Estimates for ideal, clean interfaces

Crystal & Functional & Remark & Result \\
\hline
P4/mmm FePt (101)/P6$_{3}$/mmc Be (0001) & surrogate r2SCAN+rVV10 & - & work of interfacial separation 4.09 J m-2 \\
I4$_{1}$/amd Sn (110)/Im-3m Na (100) & surrogate r2SCAN+rVV10 & - & work of interfacial separation 1.13 J m-2 \\
Re(0001) on TiAl-ended Ti3AlC(111) (antiperovskite structure) & surrogate r2SCAN+rVV10 & this method has passed no lab check, and failed one on pairs that react & work of separation (WoS) 5.19 J m-2 \\
Pmmn TaNi$_{3}$ (100)/Fd-3m LaNi$_{2}$ (111) & surrogate r2SCAN+rVV10 & - & work of interfacial separation 3.39 J m-2 \\
I4$_{1}$/amd MoB (001)/P-42$_{1}$m BaS$_{3}$ (001) & surrogate r2SCAN+rVV10 & this method failed a lab check: work of separation & work of interfacial separation 1.48 J m-2 \\
Ce (001) on an YF$_{3}$ (010) substrate & surrogate r2SCAN+rVV10 & this method failed a lab check: a work of adhesion's change between two substrates & work of separation (WoS) 0.76 J m-2 \\
Fd-3m LuRh$_{2}$ (110)/R-3c TeO$_{3}$ (01-12) & surrogate r2SCAN+rVV10 & this method failed a lab check: work of separation & work of interfacial separation 4.93 J m-2 \\
Cmce BaB2Se6(001) on Fm-3m NaCl(110) & surrogate r2SCAN+rVV10 & - & work of interfacial separation 0.24 J m-2 \\
P63/mmc AuSn(0001) on P4/nmm TmOI(001) & surrogate r2SCAN+rVV10 & this method failed a lab check: work of separation & work of interfacial separation 0.46 J m-2 \\
I-4 Zr3Te(101) on I-42m Cu2ZnGeSe4(101) & surrogate r2SCAN+rVV10 & this method failed a lab check: work of separation & work of interfacial separation 2.43 J m-2 \\
R-3m CuGaO2(01-12) on F-43m ZnTe(100) & surrogate r2SCAN+rVV10 & - & work of interfacial separation 0.72 J m-2 \\
P63/mmc Sr(10-11) on Cmcm CrB(010) & surrogate r2SCAN+rVV10 & - & work of interfacial separation 2.14 J m-2 \\
Pm-3m LaCd (100)/P-42$_{1}$c Pd$_{4}$S (001) & surrogate r2SCAN+rVV10 & - & work of interfacial separation 4.13 J m-2 \\
Pm-3m TiRu(111) on P63/mmc Ti2GaN(0001) & surrogate r2SCAN+rVV10 & - & work of interfacial separation 4.74 J m-2 \\
Ibam Ti$_{6}$Ge$_{5}$ (010)/P6$_{3}$/mmc Tb (0001) & surrogate r2SCAN+rVV10 & - & work of interfacial separation 2.97 J m-2 \\
Pm-3m NiAl (111)/P6$_{3}$/mmc Dy (0001) & surrogate r2SCAN+rVV10 & - & work of interfacial separation 3.42 J m-2 \\